Estimates, from a fitted model

Columns: ML-estimated linear thermal expansion coefficient [10⁻⁶/K]; ML-estimated shear modulus μ [gigapascals]; ML-estimated formation enthalpy per atom [eV atom⁻¹]; ML-estimated thermal conductivity k [W/(m K)]
RbSiO2 is 16.7 24 -2.70 2.38
Be13Al is 10.5 130 -0.04 100
IBr5 (Cmc2_1, no. 36) is 42.6 5.0 -0.15 0.56
CLi2O is 22.3 24 -1.33 6.3
Mg0.44TiCd0.56O3 is 9.1 72 -2.86 3.46
Ga5AgS8 is 8.3 23 -0.85 1.92
Co2Ge0.03Si0.97O4 is 10.2 63 -2.08 3.71
Na2Pb0.06Ca0.94SiO4 is 14.3 36 -2.79 2.21
Sc3TaSb2O12 is 4.3 100 -2.94 10.3
Sr2Cu2MoO6 is 11.0 32 -2.17 1.43
AsO6Sr2Y is 8.6 77 -3.02 3.20
Nb1.9Cr1.1 is 7.2 59 0.00 38.5
Mn0.62Si1.38O3 is 7.7 69 -2.84 3.81
EuSi is 14.4 37 -0.72 4.69
NaNdO2 is 14.9 49 -2.97 3.61
TiHfInB is 8.8 76 -0.55 27.2
ReAl2 (P6_3/mmc, no. 194) is 8.7 120 -0.40 28.7
NaCo(SiO3)2 is 10.0 70 -2.58 5.4
Rb3InGeO5 is 17.7 22 -1.94 1.46
Fe1.5Mn0.5N0.636C0.204 is 13.2 80 -0.14 6.5
GaB is 11.1 80 0.01 51
Mo0.74Ta0.26 is 5.7 120 -0.14 122
Ca2MgAs2 (Cmc2_1, no. 36) is 14.3 30 -1.18 2.07
Ca5P3H0.025O11.35F1.65 is 13.4 44 -3.37 1.94
Mn0.3Cu0.7O is 9.6 36 -1.17 4.79
Ce0.52La0.48 is 6.0 14 -0.05 9.7
Re2SiO6 is 5.2 120 -2.04 10.6
CsTiPO5 is 9.3 51 -2.86 2.01
CsTaSiO5 is 7.3 56 -2.99 1.89
Cu1.55Zn0.45O is 7.4 20 -0.76 3.15
FLi0.01Rb0.99 is 31.1 13 -2.88 1.69
Sr3Ga2SO9 is 12.2 43 -2.65 2.19